A machine-learned model estimated all of the following values to approximate the stated functional; they are not calculations or measurements. Some random noise has been added.

Applied to a layer of Pt(111) on a substrate of B-ended rhenium diboride-type ReB2(0001) with 9.8 atoms/nm² of C sandwiched between them (remark: this method has passed no lab check, and failed one on pairs that react), ML-r2SCAN+rVV10 gives the separation energy per unit area (after relaxation, impurity kept on the side that minimizes the energy) as 2.22 J/m².
Using ML-r2SCAN+rVV10, we find that the relaxed work of separation (cost per unit area of detaching the film, with the impurity on the more favourable face) for Pb(001)/molybdenum disilicide-type WSi2(110) with 1.4e15 F atoms per square centimetre between film and substrate (remark: this method has passed no lab check, and failed one on pairs that react) is 1.27 J/m².
The ML-r2SCAN+rVV10 functional places the relaxed work of separation (impurity left on the energetically preferred surface) for Ag(111) in contact with TiO2(110) (rutile structure) across an interface containing 3.5 H atoms per square nanometre (remark: this method failed a lab check: a work of adhesion's change between two substrates) at about 0.70 J/m2.
With the ML-r2SCAN+rVV10 functional, the film-substrate work of separation (including relaxation, with the impurity remaining on the surface where it is more stable) for a layer of Sb(0001) on a substrate of Sr2TiO4(001) (K2NiF4 structure) with S at 10.0 atoms per nm² sandwiched between them (remark: this method failed a lab check: a work of adhesion's change between two substrates) works out to 0.4 J/m².
The ML-r2SCAN+rVV10 result for the impurity-modified work of separation of a layer of Co(0001) on a substrate of rock salt-type TiN(110) with an amount of B equivalent to 0.17 ML sandwiched between them (remark: this method has passed no lab check, and failed one on pairs that react) is 3.5 J/m².
